* Mg7AlGaO10 (Pna21): ML-r²SCAN energy separation to the next conduction band 1.34 eV
* TiV₆Rh₂ (C2/m, monoclinic): ML-r²SCAN imaginary relative permittivity (2nk) at 633 nm 31.7